Estimates for ideal, clean interfaces

W(110) [Pm-3n]/hexagonal MnBi(10-10) interface by surrogate r2SCAN+rVV10 -> work of separation W_sep 3 J m⁻²
trigonal AlPO4(0001)/tetragonal Rb2HgO2(101) interface by surrogate r2SCAN+rVV10 -> work of separation W_sep 0.6 J m⁻²
orthorhombic Mo2C(101)/orthorhombic SrGa2Te4(010) interface by surrogate r2SCAN+rVV10 (remark: this method failed a lab check: work of separation) -> work of separation W_sep 1.6 J m⁻²
hexagonal Tm(0001)/monoclinic Ba2TiO4(010) interface by surrogate r2SCAN+rVV10 (remark: this method failed a lab check: work of separation) -> work of separation W_sep 1.4 J m⁻²
Cmce CoGe2(110) on I-42d CuAlSe2(110) by surrogate r2SCAN+rVV10 (remark: this method failed a lab check: work of separation) -> work of separation W_sep 1.1 J m⁻²
cubic NiAl(110)/tetragonal Bi2OS2(001) interface by surrogate r2SCAN+rVV10 (remark: this method failed a lab check: work of separation) -> work of separation W_sep 1 J m⁻²
P63/mmc Ti(10-10) on I41/amd WB(001) by surrogate r2SCAN+rVV10 -> work of separation W_sep 5.2 J m⁻²
Pt(001)/MoO2(100) (tugarinovite type) by surrogate r2SCAN+rVV10 (remark: this method has passed no lab check, and failed one on pairs that react) -> work of separation W_sep 2 J m⁻²
cubic La(111)/cubic V(110) interface by surrogate r2SCAN+rVV10 -> work of separation W_sep 3 J m⁻²
rhombohedral LiPb(01-12)/tetragonal Mo5Si3(110) interface by surrogate r2SCAN+rVV10 -> work of separation W_sep 2 J m⁻²
hexagonal VB2(10-11)/cubic TiIr3(110) interface by surrogate r2SCAN+rVV10 -> work of separation W_sep 4.5 J m⁻²
orthorhombic TiSi(210)/cubic Xe(100) interface by surrogate r2SCAN+rVV10 (remark: this method failed a lab check: work of separation) -> work of separation W_sep 0.2 J m⁻²